Surrogate-model predictions

ML-estimated HSE06 gives Ge replacing a C atom next to a Te atom occupying a C site in diamond (C) a fixed-charge binding energy for Ge_C(0) + Te_C(+1) → Ge_C–Te_C(+1) of -1.34 eV.

ML-estimated HSE06 predicts that a nearest-neighbor pair of a V_O vacancy and La on the Zn site in crystalline InGaZnO4, with Ga and Zn ordered in rows has a reaction energy gain for La_Zn(+1) + v_O(0) → La_Zn–v_O(+1) of 0.26 eV.

ML-HSE06 gives an extra K atom between lattice sites paired with a single Hf atom replacing Ga at nearest-neighbour distance in monoclinic Ga2O3 a charge-conserving binding energy for Hf_Ga(+1) + K_i(+1) → Hf_Ga–K_i(+2) of -0.34 eV.

ML-predicted HSE06 gives Nb replacing an In atom beside Ca replacing an In atom in bixbyite In2O3 [Ia-3] (remark: shallow levels aren't counted) a transition level above valence band (+2/+1) of 0.04 eV.

ML-estimated HSE06 gives substitutional Y on the Ti site and the Si_Ti substitutional defect on neighbouring sites in rutile (TiO2) a complex binding energy, Si_Ti(0) + Y_Ti(-1) → Si_Ti–Y_Ti(-1) of 0.13 eV.

ML-estimated HSE06 predicts that the Hf vacancy beside Sr on the Hf site in HfZrO4 [Pc] (an ordered alloy) has a stabilization energy of the pair in Sr_Hf(0) + v_Hf(0) → Sr_Hf–v_Hf(0) of 1.74 eV.

surrogate HSE06 gives Ti on Si's site next to Ti on Si's site in 4H-SiC a binding energy (positive if they attract) (between neutral defects) of 0.11 eV.

estimated HSE06 gives Ti at a Hf site beside a Nb_Hf substitution in monoclinic HfO2 a defect-pair binding energy for Nb_Hf(-1) + Ti_Hf(-1) → Nb_Hf–Ti_Hf(-2) of -0.17 eV.

ML-estimated HSE06 gives a nearest-neighbor pair of phosphorus on the oxygen site and a Mg_Sn substitution in rutile SnO2 [P42/mnm] (remark: shallow levels aren't counted) a position of the +5/+3 level above the VBM of 1.23 eV.

ML-estimated HSE06 predicts that Lu on Al's site next to Sr on Al's site in rhombohedral perovskite LaAlO3 (remark: shallow levels aren't counted) has a +3/+2 level below the conduction band minimum of 5.29 eV.

ML-HSE06 gives the Si_Zn-V_Zn pair [0] in ZnTe (zinc-blende) a rate-limiting migration barrier of 1.93 eV.

ML-predicted HSE06 predicts that a complex of the V_Zr defect and Be substituting for Zr at nearest-neighbour separation in monoclinic ZrO2 has a fixed-charge binding energy (q = -6) of -0.7 eV.

surrogate HSE06 gives a complex of substitutional Al on the O sublattice and W replacing an Al atom in α-Al2O3 (remark: shallow levels aren't counted) a transition level for +5/+4 relative to the VBM of 2.14 eV.

ML-estimated HSE06 predicts that C on O's site next to interstitial Na in bixbyite Sc2O3 (remark: shallow levels aren't counted) has a transition level above valence band (+3/+1) of 2.7 eV.

surrogate HSE06 predicts that a Fe atom at an interstitial site next to a H atom at an interstitial site in diamond cubic Si [Fd-3m] has a neutral-state association energy of 1.61 eV.

estimated HSE06 gives substitutional Be on the Si site immediately neighbouring Ba on the Zr sublattice in zircon (ZrSiO4) a E_B (neutral) of 1.95 eV.